Estimates, from a fitted model

Each compound, then its ML-estimated band gap [eV]
INd3O4 = 4.3
magnesium calcium tin oxide Mg0.15Ca0.85SnO3 = 4.5
In2MnS5Sn = 1.4
As2Mg3O2Sr2 = 2.0
B6Na16O20Sr3 [#15] = 4.8
OPb2S3 = 1.3
H4MgO6Se = 5.7
rubidium aluminum bromide RbAlBr4 = 5.8